Properties predicted by machine learning for known or invented materials (not first-principles results)

C₁₀H₁₈N₂O₂ (#2) by ML-DFT-r2SCAN → shear modulus of elasticity 5.5 GPa
MoTa₁₇N₉ (#8) by ML-DFT-r2SCAN → shear modulus of elasticity 159 GPa
Ti₃Cr₄Co₂₀Ge₃B₆ (#65) by ML-DFT-r2SCAN → shear modulus of elasticity 129 GPa
C₄H₅BrN₂S (#29) by ML-r²SCAN+rVV10 → shear modulus of elasticity 5.4 GPa